Crystal & Symmetry & Method & Shear modulus [GPa] \\
\hline
Ba$_2$HfO$_9$ScTa$_3$Zn & Fm$\bar{3}$m, No. 225 & ML-r2SCAN meta-GGA & 106 \\
Pt3YBi2 & P4/mbm & ML-r2SCAN+rVV10 & 25.3 \\